Estimated by a model fitted to DFT

Task: estimate the ML-r2SCAN+rVV10 result for trigonal MgAl2C2(0001) on a tetragonal PrOBr(001) substrate.
Answer: work of separation 0.3 J/m²

Q: What does ML-r2SCAN+rVV10 give for cubic CoAl(110) on an orthorhombic LaYO3(100) substrate (remark: this method failed a lab check: work of separation)?
A: The work of separation is 1.46 J/m².

Task: estimate the ML-r2SCAN+rVV10 result for Fm-3m ScSe(100) on I41md NbAs(001).
Answer: work of separation 2.28 J/m²

Q: What does ML-r2SCAN+rVV10 give for α-Ta(100) on a cubic AuZn(110) substrate?
A: The work of separation is 3.54 J/m².

Q: What does ML-r2SCAN+rVV10 give for cubic LaH2(111) on an orthorhombic Zr3AlN(001) substrate?
A: The work of separation is 1.64 J/m².

Task: estimate the ML-r2SCAN+rVV10 result for orthorhombic PdSi(101) on an orthorhombic TiGe2(010) substrate.
Answer: work of separation 2.05 J/m²

Q: What does ML-r2SCAN+rVV10 give for rhombohedral GaF3(01-12) on a cubic C(100) substrate?
A: The work of separation is 0.65 J/m².

Q: What does ML-r2SCAN+rVV10 give for A15 Nb3Au(111) on a cubic Cs2TeBr6(111) substrate (remark: this method failed a lab check: work of separation)?
A: The work of separation is 1.56 J/m².

Q: What does ML-r2SCAN+rVV10 give for tetragonal WSi2(101) on a hexagonal Mo2GaC(0001) substrate?
A: The work of separation is 4.79 J/m².

Q: What does ML-r2SCAN+rVV10 give for a film of Co(0001) on rutile-type GeO2(101) (remark: this method failed a lab check: a work of adhesion's change between two substrates)?
A: The work of separation is 1.97 J/m².

Task: estimate the ML-r2SCAN+rVV10 result for PbFCl-type BaHCl(001) on an orthorhombic Zn2SnO4(001) [spinel (100)] substrate.
Answer: work of separation 0.62 J/m²

Task: estimate the ML-r2SCAN+rVV10 result for tetragonal TiH2(112) on a cubic LaTe(100) substrate.
Answer: work of separation 1.44 J/m²

Task: estimate the ML-r2SCAN+rVV10 result for cubic InSb(110) on a cubic CaTe(100) substrate.
Answer: work of separation 0.39 J/m²

Task: estimate the ML-r2SCAN+rVV10 result for Fm-3m RbH(100) on Fm-3m CaS(100).
Answer: work of separation 0.58 J/m²

Task: estimate the ML-r2SCAN+rVV10 result for orthorhombic ScGe(001) on a hexagonal NdGa2(0001) substrate.
Answer: work of separation 2.11 J/m²

Q: What does ML-r2SCAN+rVV10 give for Pm-3m NbIr3(111) on P21/c MoO2(10-1)?
A: The work of separation is 2.68 J/m².

Task: estimate the ML-r2SCAN+rVV10 result for cubic NbO(100) on a tetragonal TaP(101) substrate.
Answer: work of separation 3.68 J/m²

Task: estimate the ML-r2SCAN+rVV10 result for A15 Nb3Te(100) on a cubic GaP(100) substrate (remark: this method failed a lab check: work of separation).
Answer: work of separation 3.04 J/m²

Task: estimate the ML-r2SCAN+rVV10 result for trigonal CaMg2Sb2(0001) on a rhombohedral KHoS2(0001) substrate.
Answer: work of separation 0.55 J/m²

Task: estimate the ML-r2SCAN+rVV10 result for CsCl-type SmRh(100) on a trigonal GeO2(01-11) substrate (remark: this method failed a lab check: work of separation).
Answer: work of separation 3.68 J/m²

Q: What does ML-r2SCAN+rVV10 give for Fd-3m PrPt2(100) on Pnma Sr2Si(001) (remark: this method failed a lab check: work of separation)?
A: The work of separation is 1.96 J/m².

Q: What does ML-r2SCAN+rVV10 give for C2/m Pt3Si(11-1) on P-31m Ta2N(10-10)?
A: The work of separation is 4.12 J/m².

Q: What does ML-r2SCAN+rVV10 give for cubic Li2AgSb(110) on a tetragonal BaAu2O4(112) substrate?
A: The work of separation is 2.94 J/m².

Q: What does ML-r2SCAN+rVV10 give for Fm-3m GeTe(110) on Pbcn Rh2O3(001)?
A: The work of separation is 1.45 J/m².

Task: estimate the ML-r2SCAN+rVV10 result for fcc Pt(100) on a half-Heusler LiZnP(110) substrate (remark: this method failed a lab check: work of separation).
Answer: work of separation 2.95 J/m²

Task: estimate the ML-r2SCAN+rVV10 result for cubic CuI(100) on a cubic LuNiSb(110) substrate.
Answer: work of separation 1.04 J/m²

Q: What does ML-r2SCAN+rVV10 give for α-Th(100) on a rhombohedral Cs2O(10-14) substrate (remark: this method failed a lab check: work of separation)?
A: The work of separation is 1.41 J/m².

Task: estimate the ML-r2SCAN+rVV10 result for Fm-3m YSe(100) on P4/mbm V3B2(100).
Answer: work of separation 2.44 J/m²

Q: What does ML-r2SCAN+rVV10 give for hexagonal Hf2S(0001) on a hexagonal Pd2Ge(10-10) substrate?
A: The work of separation is 4.18 J/m².

Q: What does ML-r2SCAN+rVV10 give for a film of Pt(111) on W5Si3(101) (remark: this method has passed no lab check, and failed one on pairs that react)?
A: The work of separation is 4.77 J/m².

Q: What does ML-r2SCAN+rVV10 give for I4/mcm CuAl2(211) on P6/mmm LaGa2(10-12)?
A: The work of separation is 2.29 J/m².

Q: What does ML-r2SCAN+rVV10 give for hexagonal Be(0001) on a TiSi2(111) (Fddd) substrate?
A: The work of separation is 1.95 J/m².